A machine-learned model estimated all of the following values to approximate the stated functional; they are not calculations or measurements. Some random noise has been added.

ML-HSE06 predicts the pair dissociation energy (energy needed to split the neutral pair into isolated neutral defects) for the 1NN complex of an interstitial Co atom with the Sr-on-Si substitution in Si (Fd-3m) to be 2.25 eV.
The table lists the ML-HSE06 pairing energy (isolated neutral defects minus neutral pair, positive if bound) for interstitial W and substitutional N on the Ge site side by side in Ge (Fd-3m) as 3.2 eV.
The short answer is that the ML-HSE06 pair binding strength (energy by which the neutral pair lies below its separate neutral constituents) for Nb substituting for Si and substitutional Cu on the Ge site in adjacent positions in the SiGe, ordered as zinc blende (the real alloy is random) lattice is 2.1 eV.
With ML-HSE06, the interstitial trapping energy for silicon containing an interstitial Au atom attached to a vacancy with two Te on neighbouring lattice sites (remark: all defects neutral) is about 3.66 eV.
For Mn on the Si sublattice and one Zn atom in place of a host Si atom side by side in Si (Fd-3m), the pair stabilization energy (energy saved by combining two neutral defects into a neutral complex) expected from ML-HSE06 is 0.8 eV.
Question: For a vacancy whose nearest neighbours include two Ga in Si (Fd-3m) with W at an interstitial site attached, what is the interstitial binding energy (relative to the existing neutral cluster and a distant neutral interstitial, positive if bound) in ML-HSE06? Answer: about 2.57 eV.
When SiGe, ordered as zinc blende (the real alloy is random) containing one B atom in place of a host Ge atom and Ru at an interstitial site as nearest neighbours is treated with ML-HSE06, the neutral binding energy (referenced to the two isolated neutral defects, positive if pairing is favoured) is 1.0 eV.
In ML-HSE06, the binding energy (drop in energy from two distant neutral defects to one neutral pair) associated with a single Cu interstitial and the Y_Ge substitutional defect in adjacent positions in the germanium lattice is 2.6 eV.
For reference, the ML-HSE06 incremental interstitial binding energy for the Mn interstitial bound to a single AlV defect in Ge (remark: all defects neutral) is 2.9 eV.
Estimated total complex binding energy (summed formation energies of the neutral constituents minus that of the neutral cluster) for a complex of one vacancy and one N and two Te on adjoining lattice sites in Si (Fd-3m) (ML-HSE06): 8.4 eV.
If you need the pairing energy (isolated neutral defects minus neutral pair, positive if bound) for a defect pair in SiGe, ordered as zinc blende (the real alloy is random) with La at a site normally held by Si next to Se on the Ge sublattice, ML-HSE06 gives 2.75 eV.
Property: pair binding energy (neutral charge states, negative if unbound); system: one Sn atom in place of a host Ge atom next to H on a host lattice site in germanium; ML-HSE06 value: 0.5 eV.
